Surrogate-model predictions for known or invented materials (not simulated directly):

With ML-r2SCAN, we obtain for Zn2Ti4O in C2/m a K_0 of 140 GPa.

Calculations on Si3AgSbMo5Au3 in Pmn21 with ML-r2SCAN yield a K_0 of 166 GPa.

With ML-r2SCAN, we obtain for Co2Mn in R-3m a K_0 of 160 GPa.

Calculations on HfNi3 in P4/mmm with ML-PBEsol yield a K_0 of 205 GPa.